Estimates from a network trained on simulations

## Ca2Pd4CuGe3 in P-4m2
ML-DFT (r2SCAN) results
localised surface plasmon Q factor (−ε1/ε2) for 633 nm light: 0.87